## W38Si41N21 glass (ρ = 2.626 g/cm³)
ML-r2SCAN+rVV10 results
remark: a learned potential made the glass
per-atom formation energy: -0.01 eV per atom

## (PbO)0.54(WO3)0.28(TeO2)0.18 glass
ML-r2SCAN+rVV10 results
remark: a learned potential made the glass
per-atom formation energy: -1.71 eV per atom